# Values estimated by a neural network for materials that may not exist (not simulated directly)

We ran ML-r2SCAN+U on Br12HgMn3 [P-31c, no. 163] (remark: without LO-TO splitting) and found that its highest-frequency Γ mode without LO–TO splitting is 249 cm-1.

We ran ML-r2SCAN on a (1 0 3)-oriented Hf7Lu4N10 surface [Immm, no. 71] and found that its E_vac − EF is 2.2 eV.

When Se-Te-Sb glass (10 at.% Te and 5 at.% Sb, balance Se) is calculated with ML-r2SCAN+rVV10 (remark: a learned potential made the glass), the mass per unit volume is 4.5 g cm⁻³.

When Zr3Ir in contact with β-Ga2O3(-201) is calculated with ML-r2SCAN with HSE06 band edges (remark: this method failed a lab check), the Schottky barrier height for electrons is -0.2 eV.

We ran ML-r2SCAN+U+rVV10 on Cl18Li2NaPuSr3V2 [P-31c, no. 163] and found that its effective mass of electrons is 33 m_e.

We ran ML-r2SCAN on amorphous Al60Si40 oxynitride with 12% N (remark: a learned potential made the glass) and found that its energy of formation per atom is -2.8 eV per atom.

We ran ML-r2SCAN+rVV10 on a stack of two AuS monolayers (remark: this method failed a lab check) and found that its work of separation W_sep is 0.38 J/m².

We ran ML-r2SCAN on HfSiO4 with a Be3Sc metal gate (remark: a learned potential made the glass) and found that its unrelaxed Wad is 2.7 J/m².

When Mg3Np2O12Pu [F222, no. 22] is calculated with ML-r2SCAN, the effective mass of electrons is 18 m_e.

When Np2Te2O11 [C2/c] is calculated with ML-HSE06, the formation energy per atom is -1.9 eV per atom.

When Mg2PdPt [Amm2, no. 38] is calculated with ML-r2SCAN, the plasma frequency ωp is 6.0 eV.

When P63/mmc Mg(10-10) on Pm-3m SmRh(111), fit 3 is calculated with ML-r2SCAN+rVV10 (remark: this method failed a lab check), the W_sep is 2.6 J/m².